Estimates for ideal, clean interfaces

| Compound | Functional | Remark | Ideal work of separation (W_sep) [J/m^2] |
|---|---|---|---|
| film of V₃Sb(110) (Pm3̄n) on ZnSe(110) (F4̄3m) | ML-r²SCAN+rVV10 | this method failed a lab check: work of separation | 2.72 |
| film of MoSi₂(110) (I4/mmm) on TiSe₂(0001) (P3̄m1) | ML-r²SCAN+rVV10 | - | 0.97 |
| film of SrTa₂O₆(100) (Pnma) on Ca₃WO₆(101̄) (P2₁/c) | ML-r²SCAN+rVV10 | - | 2.09 |
| film of IrAs₃(100) (Im3̄) on ZnTe(100) (F4̄3m) | ML-r²SCAN+rVV10 | - | 0.8 |
| film of TiAl(110) (P4/mmm) on BiCuS₂(001) (Pnma) | ML-r²SCAN+rVV10 | this method failed a lab check: work of separation | 1.97 |
| film of TiAl₃(001) (I4/mmm) on Mg(0001) (P6₃/mmc) | ML-r²SCAN+rVV10 | - | 2.21 |
| film of Mo₃Te₄(101̄1) (R3̄) on Ba₂ZnBi₂(010) (Ibam) | ML-r²SCAN+rVV10 | this method failed a lab check: work of separation | 0.92 |
| Pnnm OsP2(001) on Pn-3m Cu2O(111) | ML-r²SCAN+rVV10 | - | 2.17 |
| film of ZrSiS(001) (P4/nmm) on TiCoSb(100) (F4̄3m) | ML-r²SCAN+rVV10 | this method failed a lab check: work of separation | 1.57 |
| film of RbLaO₂(101̄4) (R3̄m) on GaN(112̄0) (P6₃mc) | ML-r²SCAN+rVV10 | - | 1.58 |
| film of BaMgF₄(010) (Cmc2₁) on CdTe(110) (F4̄3m) | ML-r²SCAN+rVV10 | - | 0.21 |
| P4/nmm Ba2OTe(001) on Fm-3m CdO(100) | ML-r²SCAN+rVV10 | - | 0.62 |
| film of Ti₂Se(110) (Pnnm) on Mo(110) (Im3̄m) | ML-r²SCAN+rVV10 | - | 3.65 |
| film of CrSBr(001) (Pmmn) on ThS₂(011) (Pnma) | ML-r²SCAN+rVV10 | - | 0.28 |
| film of Ti₂O₃(112̄0) (R3̄c) on Sr₂Ge(001) (Pnma) | ML-r²SCAN+rVV10 | this method failed a lab check: work of separation | 1.01 |
| film of CuAu(101) (P4/mmm) on Cu₂CdSnS₄(001) (I4̄2m) | ML-r²SCAN+rVV10 | this method failed a lab check: work of separation | 0.95 |
| film of Cd(0001) (P6₃/mmc) on Li₂Te(111) (Fm3̄m) | ML-r²SCAN+rVV10 | this method failed a lab check: work of separation | 0.44 |
| film of Zr₃O(0001) (R3̄c) on LaGa₂(0001) (P6/mmm) | ML-r²SCAN+rVV10 | - | 3.38 |
| film of YPt₂(100) (Fd3̄m) on Pa(110) (I4/mmm) | ML-r²SCAN+rVV10 | - | 4.1 |
| film of YB₂(101̄1) (P6/mmm) on ZrS(001) (P4/nmm) | ML-r²SCAN+rVV10 | - | 1.37 |
| Fm-3m Au(110) on Pnnm FeAs2(010) | ML-r²SCAN+rVV10 | this method failed a lab check: work of separation | 1.71 |
| film of InSe(0001) (P6̄m2) on RuSi(100) (P2₁3) | ML-r²SCAN+rVV10 | - | 0.8 |
| F-43m BP(100) on P42/mnm MgF2(100) | ML-r²SCAN+rVV10 | - | 0.46 |
| film of YP(100) (Fm3̄m) on PtCoO₂(0001) (R3̄m) | ML-r²SCAN+rVV10 | - | 4.06 |